Estimated by a model fitted to DFT

4H-SiC, Cl_C-Sb_Si pair; estimated HSE06 (remark: shallow levels aren't counted); +1/0 level relative to the VBM 2.44 eV
monoclinic HfO2 in P21/c, Be_i defect adjacent to substitutional Mo on the Hf site; estimated HSE06 (remark: shallow levels aren't counted); transition level above valence band (-2/-3) 5.55 eV